Machine-learning estimates, not calculations

formula	case	method	remark	0/-1 ionization level above the VBM [eV]
4H-SiC	Au_C-Si_C pair	estimated HSE06	shallow levels aren't counted	1.62